| Formula | Space group | Functional | F_vib including zero-point energy at 1000 K [meV atom⁻¹] |
|---|---|---|---|
| Ba₉Ca₂B₆I₄N₁₆ | P2₁ | ML-DFT (r2SCAN) | -282 |